Rough figures, taken from calculations and perturbed at random

La2O3 (lanthanum oxide) [P-3m1], tantalum interstitial migration, hexagonal, 2+ charge state, unpaired electrons: 3 by approximate r²SCAN => migration barrier (within the (0 0 1) plane) 2.46 eV
SiC [F-43m], phosphorus interstitial migration, 3C, 1+ charge state, unpaired electrons: 2 by approximate HSE (remark: If the spin changes on the way, to 0 unpaired electrons, the barrier in HSE06 could be as low as 2.20 eV) => migration barrier (in all three dimensions) 2.21 eV
ZnO (zinc oxide) [P63mc], zinc-vacancy-assisted migration of zinc-site silicon, wurtzite, neutral charge state by approximate r²SCAN => migration barrier (within the (0 0 1) plane) 2.02 eV
CdTe (cadmium telluride) [F-43m], palladium interstitial migration, zinc-blende, neutral charge state by approximate HSE => migration barrier (in all three dimensions) 0.29 eV
AlN (aluminum nitride) [P63mc], chromium interstitial migration, wurtzite, neutral charge state by approximate r²SCAN (remark: At the highest saddle the closed shell isn't the lowest electronic state; If the spin changes on the way, to 4 unpaired electrons, the barrier in r2SCAN could be as low as 1.31 eV; If the spin changes on the way, to 4 unpaired electrons, the barrier in HSE06 could be as low as 1.23 eV; If the spin changes on the way, to 2 unpaired electrons, the barrier in r2SCAN in the smaller cell could be as low as 1.58 eV) => migration barrier (within the (0 0 1) plane) 2.38 eV
Y2O3 (yttrium oxide) [Ia-3], yttrium-vacancy-assisted migration of yttrium-site hafnium, bixbyite, 2- charge state by approximate r²SCAN => migration barrier (in all three dimensions) 3.72 eV
Si2N2O [Cmc21], arsenic interstitial migration, orthorhombic, 1- charge state by approximate HSE => migration barrier (along [0 0 1]) 0.82 eV
BN [F-43m], oxygen interstitial migration, zinc-blende, neutral charge state by approximate r²SCAN => migration barrier (in all three dimensions) 2.25 eV